Estimated by a model fitted to DFT

We ran ML-DFT-HSE06 on interstitial Mn (Mn_i) diffusion in diamond-cubic C [Fd-3m] (charge state +3) and found that its migration barrier is 2.33 eV.
We ran ML-predicted DFT-r2SCAN on diffusion of O-site Se via O vacancies in tetragonal ZrO2 [P42/nmc] (charge state +2) and found that its migration barrier is 1.99 eV.
We ran ML-DFT-r2SCAN on interstitial Mn (Mn_i) diffusion in AlN (charge state +1) and found that its migration barrier is 2.59 eV.
We ran ML-DFT-r2SCAN on interstitial N (N_i) diffusion in ZnO (charge state +3) and found that its migration barrier is 1.23 eV.
When Mn migration by the interstitial mechanism in SiC [P63mc] (4H, charge +1) is calculated with ML-estimated DFT-HSE06, the migration barrier is 3.44 eV.
We ran surrogate DFT-HSE06 on interstitial W (W_i) diffusion in GaP (charge state +1) and found that its migration barrier is 1.3 eV.
We ran ML-estimated DFT-HSE06 on diffusion of Be-site Zr via Be vacancies in wurtzite BeO [P63mc] (charge state 0) and found that its migration barrier is 2.48 eV.
We ran ML-DFT-HSE06 on interstitial C (C_i) diffusion in ordered zinc blende Si0.5Ge0.5 [F-43m] (charge state -1) and found that its migration barrier is 0.81 eV.